film of monoclinic AlWO4(20-1) on monoclinic Ga2O3(100) by ML-r2SCAN+rVV10 with HSE06 band edges → VBO (AlWO4 relative to Ga2O3) 0.4 eV
film of cubic CdTe(110) on SiC(110) [F-43m] by ML-r2SCAN+rVV10 with HSE06 band edges → VBO (CdTe relative to SiC) 0.7 eV
P21/m HfSe3(001) on Fm-3m LiF(100) by ML-r2SCAN+rVV10 with HSE06 band edges → VBO (HfSe3 relative to LiF) 3.8 eV
film of trigonal SnSe2(0001) on monoclinic As2Te3(201) by ML-r2SCAN+rVV10 with HSE06 band edges → VBO (SnSe2 relative to As2Te3) -1.0 eV
film of hexagonal Na3Sb(10-10) on tetragonal BaSrTi2O6(110) [perovskite (100)] by ML-r2SCAN+rVV10 with HSE06 band edges → VBO (Na3Sb relative to BaSrTi2O6) 3.1 eV
film of cubic TiCoSb(110) on tetragonal AlInP2(112) [zincblende (110)] by ML-r2SCAN+rVV10 with HSE06 band edges → VBO (TiCoSb relative to AlInP2) 0.6 eV
Fm-3m Mg2Si(111) on P63/mmc MnTe(10-10) by ML-r2SCAN+rVV10 with HSE06 band edges → VBO (Mg2Si relative to MnTe) 0.7 eV
film of B1 KF(100) on tetragonal MgAs4(101) by ML-r2SCAN+rVV10 with HSE06 band edges → VBO (KF relative to MgAs4) -4.7 eV
film of tetragonal CaO2(001) on orthorhombic Ag2BaSnSe4(001) by ML-r2SCAN+rVV10 with HSE06 band edges → VBO (CaO2 relative to Ag2BaSnSe4) -1.8 eV
film of orthorhombic AlGaN2(100) [wurtzite (11-20)] on cubic SrTe(100) by ML-r2SCAN+rVV10 with HSE06 band edges → VBO (AlGaN2 relative to SrTe) -1.5 eV
film of rhombohedral SrCN2(01-12) on trigonal SnSe2(0001) by ML-r2SCAN+rVV10 with HSE06 band edges → VBO (SrCN2 relative to SnSe2) 0.5 eV
film of cubic NaCl(100) on rhombohedral GeTe(11-20) by ML-r2SCAN+rVV10 with HSE06 band edges → VBO (NaCl relative to GeTe) -3.0 eV
film of trigonal La2O2Se(0001) on trigonal SiO2(10-11), coincidence cell 2 by ML-r2SCAN+rVV10 with HSE06 band edges → VBO (La2O2Se relative to SiO2) 3.2 eV
film of cubic NaBr(100) on orthorhombic LiC(011) by ML-r2SCAN+rVV10 with HSE06 band edges → VBO (NaBr relative to LiC) -0.4 eV
film of rhombohedral AlF3(01-12) on rhombohedral CaSnF6(01-12) by ML-r2SCAN+rVV10 with HSE06 band edges → VBO (AlF3 relative to CaSnF6) 0.0 eV
Pnma Sr3GeO(100) on I-42d CuGaS2(110) by ML-r2SCAN+rVV10 with HSE06 band edges → VBO (Sr3GeO relative to CuGaS2) 1.3 eV
film of tetragonal Pb2ZrTiO6(110) [perovskite (100)] on ilmenite-type CaSnO3(01-12) by ML-r2SCAN+rVV10 with HSE06 band edges → VBO (Pb2ZrTiO6 relative to CaSnO3) 1.3 eV
film of monoclinic La2SiO5(10-1) on γ-Mg2GeO4(111) by ML-r2SCAN+rVV10 with HSE06 band edges → VBO (La2SiO5 relative to Mg2GeO4) 0.5 eV
film of triclinic HfZrO4(101) [baddeleyite (-101)] on hexagonal WSe2(0001) by ML-r2SCAN+rVV10 with HSE06 band edges → VBO (HfZrO4 relative to WSe2) -2.1 eV
film of cubic LaP(100) on orthorhombic MoO3(100) by ML-r2SCAN+rVV10 with HSE06 band edges → VBO (LaP relative to MoO3) 2.9 eV
film of tetragonal InGaSb2(112) [zincblende (110)] on tetragonal BaTiO3(110), coincidence cell 2 by ML-r2SCAN+rVV10 with HSE06 band edges → VBO (InGaSb2 relative to BaTiO3) 3.3 eV
film of orthorhombic GeAsSe(001) on cubic C(100) by ML-r2SCAN+rVV10 with HSE06 band edges → VBO (GeAsSe relative to C) 0.2 eV
Cmc21 Sr2Nb2O7(010) on P-4m2 CdZnTe2(100) [zincblende (110)] by ML-r2SCAN+rVV10 with HSE06 band edges → VBO (Sr2Nb2O7 relative to CdZnTe2) -2.9 eV
Cmcm Al2TiO5(010) on Fm-3m Rb2TeCl6(111) by ML-r2SCAN+rVV10 with HSE06 band edges → VBO (Al2TiO5 relative to Rb2TeCl6) -1.6 eV